ML-r2SCAN predicts that V₂Ir₃Pd₂ [I4/mmm] has a heat of formation of -0.38 eV per atom.
ML-r2SCAN gives Mg₃Os₂P₂ [C2/m] a modulus of rigidity (G) of 47.1 GPa.